Machine-learning estimates, not calculations

According to ML-predicted DFT-HSE06, the Cu_Hf–C_O complex in baddeleyite-type HfO₂ has a pairing energy (energy cost of separating the pair) for Fermi energy at mid-gap of 4.47 eV. At the ML-predicted DFT-HSE06 level, the Cuᵢ–Zr_Al complex in alpha-Al₂O₃ shows a pairing energy (energy cost of separating the pair) for Fermi energy at mid-gap of -0.07 eV. According to ML-predicted DFT-r2SCAN, diffusion of the Zn_Zr-v_Zr complex in monoclinic ZrO₂ (q=-6) has a migration barrier of 2.1 eV. At the ML-estimated DFT-HSE06 level, the Nᵢ–B_Si complex in 4H-SiC (remark: shallow levels aren't counted) shows a trap level Et − Ev (-1/-2) of 2.83 eV. At the surrogate DFT-HSE06 level, Lu on Ga's site next to Nb on Ga's site in wurtzite GaN (P63mc) (remark: shallow levels aren't counted) shows a trap level Et − Ev (+1/0) of 2.7 eV. At the ML-DFT-HSE06 level, C on La's site next to interstitial Fe in hexagonal La2O3 (P-3m1) shows a pairing energy (energy cost of separating the pair) for neutral defects of 2.08 eV. According to estimated DFT-HSE06, Sr on Zn's site next to interstitial Co in InGaZnO4 (P2/m) (an ordered alloy) (remark: shallow levels aren't counted) has a trap level Et − Ev (+3/+2) of 0.33 eV. According to ML-estimated DFT-HSE06, the Feᵢ–Te_Ge complex in Ge (remark: shallow levels aren't counted) has a trap level Et − Ev (+2/+1) of 0.64 eV.